Learned estimates of DFT results.

With ML-r2SCAN+rVV10 with HSE06 band edges, we obtain for Fm-3m CoSi2(110) on R-3c ScF3(10-14) (remark: this method failed a lab check) an electron barrier of 2.77 eV.
With ML-r²SCAN, we obtain for an amorphous SiO2/HfO2 stack with an oxide layer whose cations are 75% boron and 25% tantalum (remark: a learned potential made the glass; this method failed a lab check; the HfO2 is largely crystalline) a threshold shift of -0.218 V.
With ML-r²SCAN, we obtain for triclinic strontium calcium platinum oxide (SrCa6Pt3O12) (P1, #1) a bulk modulus of 116 GPa.
Calculations on tetragonal strontium magnesium telluride (Sr4MgTe5) (I4, #79) with ML-DD-RSH-CAM with spin-orbit coupling yield a predicted band gap of 2.66 eV.